1. Y$_{2}$ScV$_{6}$AgO$_{15}$ (Cmmm), (101) facet: ML-DFT-r2SCAN vacuum work function 4.0 eV